Output of a DFT surrogate for real and hypothetical materials.

| Formula | Space group | Method | Estimated energy gap [eV] |
|---|---|---|---|
| LiCrZrS4 | P1 | ML-HSE06 | 1.9 |
| Sr$_7$Pd(BO$_3$)$_6$ | No. 148 | ML-HSE06 | 3.2 |
| Rb$_2$HgSiS$_4$ | No. 13 | ML-HSE06 | 3.2 |
| ZnGa$_2$SiN$_4$ | No. 121 | ML-HSE06 | 3.9 |